| Compound | Symmetry | Case | Functional | Remark | Result |
|---|---|---|---|---|---|
| SrTiO3/LaLuO3 heterojunction grown on LaLuO3(001) | - | - | an ML model of a dielectric-dependent hybrid+SOC | this method failed a lab check | hole barrier from the first layer into the second 0.28 eV |
| monoclinic indium molybdenum oxide (In2MoO5) | Cc | (13-1) surface, from the bulk band edges | ML-HSE | - | ionization potential 5.70 eV |
| amorphous Fe84Te16 oxide | - | - | ML-r²SCAN | a learned potential made the glass | static dielectric constant 16.2 |
| monoclinic intermetallic Ca2Ag2Au3 | C2/m | - | ML-r²SCAN | - | formation energy -0.51 eV per atom |
| orthorhombic Au3 Ge1 Pr4 | Cmmm | - | ML-r2SCAN+rVV10 | - | formation energy -0.85 eV per atom |
| tetragonal hafnium nickel germanide (Hf4Ni3Ge8) | P-4m2 | - | ML-r²SCAN | - | shear modulus 73 GPa |
| rhombohedral B6 Ba7 Ni1 O18 | R-3 | - | ML-r²SCAN | without LO-TO splitting | highest zone-center phonon frequency 1294 cm⁻¹ |
| Cu3Au(111) on YOF(0001) (rhombohedral oxyfluoride structure) | - | - | ML-r2SCAN+rVV10 with HSE06 band edges | - | electron barrier 3.47 eV |
| orthorhombic ordered ZnSn0.5Ge0.5C2 | Pmn21 | at 300 K | ML-r²SCAN | - | isotopically pure lattice thermal conductivity 25.8 W/(m K) |
| cubic As6 N12 O1 Zn4 | I-43m | Pm incorporated on the Zn sublattice (Pm_Zn) | ML-HSE | further charges may be stable; 4f levels left out | transition level above valence band (+1/0) 3.02 eV |
| Si18.3Zn16.7B4.8O60.3 glass | - | - | ML-r2SCAN+rVV10 | a learned potential made the glass | density 3.34 g/cm³ |
| Li2Si2O5 | Pbcm | - | ML-r²SCAN | - | electronic permittivity 2.40 |
| silicon-arsenic-sulfur glass (48 at.% Si, 23 at.% As and 29 at.% S) | - | - | an ML model of a learned potential | - | density 2.87 g/cm³ |
| amorphous Si78Sc12Mg10 oxide | - | - | an ML model of a learned potential | - | density 2.38 g/cm³ |
| rhombohedral CaGa2As2(11-20) on top of TiO2(110) (P42/mnm) | - | - | ML-r2SCAN+rVV10 with HSE06 band edges | - | valence offset (film less substrate) 3.58 eV |
| orthorhombic potassium zinc indium nitride (K2Zn3In3N9) | Amm2 | - | ML-r²SCAN | - | estimated band gap 0.76 eV |
| InAs/In0.8125Al0.1875As0.9375Sb0.0625 heterojunction grown on InP(001) | - | - | ML-HSE06+SOC | this method failed a lab check | hole barrier from the first layer into the second 0.05 eV |
| tetragonal Ag2 Ge1 Hg1 S4 | I-4 | temperature: 300 | ML-r2SCAN+rVV10 | - | mean lattice thermal conductivity with one isotope of each element at 300 K by the Boltzmann equation in r2SCAN 0.292 W/(m K) |
| rhombohedral silver cerium oxide (Ag8CeO6) | R-3 | - | ML-r²SCAN | - | static dielectric constant 16.4 |
| ZnSe/In0.1875Al0.625Ga0.1875P heterojunction grown on Ge(110) | - | - | ML-HSE06+SOC | this method failed a lab check | hole barrier from the first layer into the second -0.27 eV |
| GaZrSbO6 | P42nm | interstitial Sb | ML-r2SCAN with HSE06 band edges | further charges may be stable | transition level above valence band (+1/0) 3.76 eV |
| orthorhombic cadmium beryllium selenide (CdBeSe2) | Pmc21 | - | ML-HSE | - | estimated band gap 2.54 eV |
| orthorhombic intermetallic Ag4Au5Ga2 | Pbam | neutral vacancy on the Ga sublattice (V_Ga), Ga-rich | ML-r²SCAN | - | formation energy 0.55 eV |
| monoclinic Co1 Ni1 O9 Sr1 V2 | Pm | - | ML-r2SCAN+U | - | hole mass 4.4 m_e |